Machine-learning estimates, not calculations

Compound & Space group & Case & Functional & Result \\
\hline
CuAu-I ordered GaInAs₂ & P4̄m2 & Se_As–Ti_Ga center, ordered alloy & ML-predicted HSE06 & Eb (positive means attraction) for Se_As[+1] + Ti_Ga[+1] + 2 e⁻ → (Se_As-Ti_Ga)[0] -0.25 eV \\
orthorhombic NiSi & - & Al–vacancy pair moving on the Si sublattice & ML-estimated r2SCAN & migration barrier 1.65 eV \\